# Properties predicted by machine learning for materials that may not exist (not simulated directly)

When Cs2Rb2CaMn3F12 (P1) is calculated with ML-r²SCAN+U, the electron effective mass is 0.51 m₀. When Ca2InRuO6 (C2/m) is calculated with ML-r2SCAN, the electron effective mass is 1.89 m₀. When boron antimonide (BSb) (P42/mnm) is calculated with ML-HSE06 with spin-orbit coupling where it matters, over all directions, the electron effective mass is 0.28 m₀. When RaLa2CoO5 (Immm) is calculated with ML-r²SCAN+U, the electron effective mass is 0.89 m₀. When Ca3MoN4 (C2/c) is calculated with ML-r2SCAN, the electron effective mass is 1.69 m₀. We ran ML-r²SCAN+rVV10 on ordered Mg0.2Zn0.8S (Imm2) and found that its electron effective mass is 0.221 m₀. When rubidium hexabromoplatinate (Rb2PtBr6) (Fm-3m) is calculated with ML-r²SCAN+rVV10, the electron effective mass is 0.49 m₀. We ran ML-r²SCAN+rVV10 on C7H8Cl2O4 (C2) and found that its electron effective mass is 7.0 m₀. We ran ML-HSE06 with spin-orbit coupling where it matters, over all directions on FrZnAlAs2 (Pnma) (carriers: electrons) and found that its electron effective mass is 0.242 m₀. When KScSe2 (P21) is calculated with ML-r2SCAN, the electron effective mass is 1.22 m₀. When rocksaline MgWN2 is calculated with ML-r2SCAN, the electron effective mass is 0.57 m₀. When MnPdAsO6 (C2/c) is calculated with ML-r²SCAN+U, the electron effective mass is 1.31 m₀. When LiLa2RuO6 (P21/c) is calculated with ML-r2SCAN, the electron effective mass is 3.4 m₀. When Li2RaGeS4 (P-1) is calculated with ML-r2SCAN, the electron effective mass is 0.78 m₀. When TbAgS2 (P-421m) is calculated with ML-r²SCAN+rVV10, the electron effective mass is 0.44 m₀. We ran ML-r²SCAN+rVV10 on BaTh2S5 (I4122) and found that its electron effective mass is 0.81 m₀. We ran ML-r2SCAN on TlLiCaF6 (P42nm) and found that its electron effective mass is 0.89 m₀. When CuGa3Ge2Te2 (P-4m2) is calculated with ML-r²SCAN+rVV10, the electron effective mass is 0.072 m₀. When ordered Cs0.5K0.5SrAlF6 (P312) is calculated with ML-r2SCAN, the electron effective mass is 0.56 m₀. We ran ML-r2SCAN on Y4Zr3O12 (P-1) and found that its electron effective mass is 2.65 m₀. When Ba6Nb5Sn4P5O30 (P-1) is calculated with ML-r2SCAN, the electron effective mass is 6.4 m₀. We ran ML-r2SCAN on Rb2CdNi2O4 (C2/m) and found that its electron effective mass is 2.25 m₀. When Zn6O5F2 (I-4m2) is calculated with ML-r2SCAN, the electron effective mass is 0.272 m₀. When Sr8Sb5Cl (I-4) is calculated with ML-r²SCAN+rVV10, the electron effective mass is 0.56 m₀. We ran ML-r²SCAN+rVV10 on Mg6Sn2Ge9I34 (C2/m) and found that its electron effective mass is 0.56 m₀. When Rb2Zn3Se4 (C2/c) is calculated with ML-HSE06 with spin-orbit coupling where it matters, over all directions, the electron effective mass is 0.215 m₀. When Cu3CoAl2O6 (C2/m) is calculated with ML-r2SCAN, the electron effective mass is 1.45 m₀. We ran ML-r2SCAN on Y2AgHgO2F5 (P2/m) and found that its electron effective mass is 0.78 m₀. We ran ML-r2SCAN on BaGa2SiS6 (P1) and found that its electron effective mass is 0.82 m₀. We ran ML-r²SCAN+rVV10 on CrGeS3 (P21/m) and found that its electron effective mass is 1.21 m₀. We ran ML-r²SCAN+rVV10 on ordered Na0.75Li0.25GaSi2O6 (P2) and found that its electron effective mass is 0.46 m₀. We ran ML-r²SCAN+rVV10 on AlSnH13C12Cl5O (P-1) and found that its electron effective mass is 3.7 m₀.